All values below are estimates from a machine-learned model of what the named method would give, not calculations or measurements. Some random noise has been added.

The ML-HSE06 binding energy (drop in energy from two distant neutral defects to one neutral pair) for cubic BN containing vanadium on the B sublattice and the B monovacancy as nearest neighbours is 5.3 eV.
This section concerns one Sc atom in an interstitial position and Fe on the C sublattice on neighbouring sites in diamond, whose pair dissociation energy (energy needed to split the neutral pair into isolated neutral defects) in ML-HSE06 is 4.52 eV.
ML-r2SCAN puts the interfacial segregation energy for a substitutional Te atom sitting between the RhGa film and the Si(111) surface (remark: an idealized interface) at about -1.61 eV.
Q: What is the ML-HSE06 defect-pair binding energy for a pair of adjacent defects in 4H-SiC comprising Ga occupying one Si site and a single Cu interstitial (remark: all defects neutral)? A: 3.2 eV.
According to ML-HSE06, the binding energy (separated minus paired, all defects neutral) for litharge-type SnO with the V_Sn defect sitting right next to the Be_Sn substitutional defect equals 0.6 eV.
For a system consisting of a complex of C substituting for As and the Y-on-B substitution at nearest-neighbour separation in zinc-blende BAs (remark: all defects neutral), the ML-HSE06 defect-defect binding energy is 2.4 eV.
Result for one Ru atom in an interstitial position located at the SiGe(110)/HfN boundary (remark: an idealized interface), ML-r2SCAN level, segregation energy (negative when the best interface site is more stable than a site inside the semiconductor): about -2.0 eV.
At the ML-r2SCAN level, the segregation energy (dopant energy at the best interface site minus that inside the semiconductor) for the Zr interstitial located at the Si(001)/Er boundary (remark: an idealized interface) is -1.7 eV.
Note that the ML-HSE06 neutral-state binding energy for a single Re atom replacing Si next to interstitial Al in SiGe is about 2.4 eV.
Within the ML-HSE06 approximation, the neutral-pair binding energy for a pair of adjacent defects in polar orthorhombic HfO2 comprising one Na atom in place of a host Hf atom and a vacancy left by a missing Hf atom takes the value 0.5 eV.
